crystal  space group  method  maximum plasma frequency [eV]
MgRh4Al2Sn  P4/mmm, #123  ML-r2SCAN meta-GGA  4.7
Sc6Ti8Cr4Si9C9  P31m  ML-r2SCAN meta-GGA  2.6